Approximate values from a learned model for possibly hypothetical materials:

crystal & symmetry & system & functional & remark & result \\
\hline
orthorhombic TiGe₂(001)/cubic PbS(100) interface & - & - & ML-r2SCAN+rVV10 with HSE06 band edges & this method failed a lab check & Schottky barrier to the conduction band -0.25 eV \\
ordered CdCu₂Se₁.₅S₁.₅ & Imm2, No. 44 & neutral cadmium vacancy defect, Cd-rich chemical potentials & ML-r²SCAN & - & formation energy E_f 2.57 eV \\